Estimates for ideal, clean interfaces

We ran ML-estimated r2SCAN+rVV10 on R-3m MoB2(10-14) on I41/amd MoB(001) and found that its work of interfacial separation is 3.75 J/m2.
When SrMg2As2 (0001) on a MgF2 (100) substrate is calculated with ML-estimated r2SCAN+rVV10, the work of interfacial separation is 0.53 J/m2.
When FePt (100) on a rhombohedral LaAlO3 (01-12) substrate is calculated with ML-estimated r2SCAN+rVV10 (remark: this method failed a lab check: work of separation), the work of interfacial separation is 1.59 J/m2.
When Sc3InN (110) on a BaBiO3 (010) substrate is calculated with ML-estimated r2SCAN+rVV10 (remark: this method failed a lab check: work of separation), the work of interfacial separation is 4.26 J/m2.
When Fd-3m Si(100) on Pbca PdSe2(001) is calculated with ML-estimated r2SCAN+rVV10, the work of interfacial separation is 1.16 J/m2.
When Ta2N (0001) on a HoTl (100) substrate is calculated with ML-estimated r2SCAN+rVV10, the work of interfacial separation is 3.89 J/m2.
When W2C (010) on a TiRu (100) substrate is calculated with ML-estimated r2SCAN+rVV10, the work of interfacial separation is 5.02 J/m2.
We ran ML-estimated r2SCAN+rVV10 on bixbyite-type Pr2O3 (100) on a GaAs (100) substrate and found that its work of interfacial separation is 1.4 J/m2.
We ran ML-estimated r2SCAN+rVV10 on CsCl (110) on a RbTbS2 (10-14) substrate and found that its work of interfacial separation is 0.4 J/m2.
We ran ML-estimated r2SCAN+rVV10 on Zr3Te (101) on a Tb2O2Te (101) substrate (remark: this method failed a lab check: work of separation) and found that its work of interfacial separation is 1.76 J/m2.
When P63/mmc AuSn(10-11) on P63mc CuI(10-10) is calculated with ML-estimated r2SCAN+rVV10 (remark: this method failed a lab check: work of separation), the work of interfacial separation is 0.64 J/m2.
We ran ML-estimated r2SCAN+rVV10 on Ca(111) on ZrSiO4(100) (zircon structure) (remark: this method failed a lab check: a work of adhesion's change between two substrates) and found that its work of separation (WoS) is 1.47 J/m2.
When Ti8C5 (0001) on a ZrS2 (0001) substrate is calculated with ML-estimated r2SCAN+rVV10 (remark: this method failed a lab check: work of separation), the work of interfacial separation is 2.8 J/m2.
We ran ML-estimated r2SCAN+rVV10 on TaSi2 (0001) (C40 type) with a Fe (110) overlayer (remark: this method has passed no lab check, and failed one on pairs that react) and found that its work of separation (WoS) is 4.79 J/m2.
When P63/mmc Ta2AlC(0001) on P63/mcm Y5Si3(0001) is calculated with ML-estimated r2SCAN+rVV10, the work of interfacial separation is 3.7 J/m2.
We ran ML-estimated r2SCAN+rVV10 on ZrSi2 (001) on a V2AlC (0001) substrate and found that its work of interfacial separation is 4.28 J/m2.